Predictions of a model fitted to DFT for known or invented materials (not simulated directly):

tetragonal barium manganese fluoride (BaMnF4) (I4/mcm) was studied in ML-r²SCAN+U, where its formation energy equals -3.51 eV per atom.
tetragonal CuScTeO6 (P4_2nm) was studied in ML-DFT (r2SCAN), where its shear modulus equals 88 GPa.
an amorphous SiO2/HfO2 gate stack with 50% Eu–50% Ca oxide dipole layer was studied in ML-DFT (r2SCAN) (remark: a learned potential made the glass; this method failed a lab check; the HfO2 is largely crystalline), where its threshold shift equals -0.676 V.
Within ML-r²SCAN+rVV10 with HSE06 band edges, the cubic MgPd(110)/cubic InP(110) interface (remark: this method failed a lab check) is found to have an electron barrier of 0.27 eV.